{"compound": "GaTaO4", "space_group": "Pbcn", "system": "(110) surface, from the bulk band edges", "method": "ML-DFT (r2SCAN)", "ionization potential (IP) [eV]": 7.78}
{"compound": "(101)-oriented Ba4Sr3Ti11O29 surface", "space_group": "No. 53", "system": "from the bulk band edges", "method": "ML-hybrid DFT (HSE06)", "ionization potential (IP) [eV]": 6.57}
{"compound": "Sr2Ca2P3", "space_group": "C2/m", "system": "(001) surface, from the bulk band edges", "method": "ML-r2SCAN+rVV10", "ionization potential (IP) [eV]": 2.50}
{"compound": "(210)-oriented Tb2OSe2 surface", "space_group": "No. 62", "system": "from the bulk band edges", "method": "ML-hybrid DFT (HSE06)", "remark": "4f levels left out", "ionization potential (IP) [eV]": 5.80}